{"compound": "In17GaW3O36", "space_group": "P1", "method": "ML-HSE06", "formation energy [eV per atom]": -1.7}
{"compound": "orthorhombic ScK2Te", "space_group": "#63", "method": "ML-HSE06", "formation energy [eV per atom]": -0.7}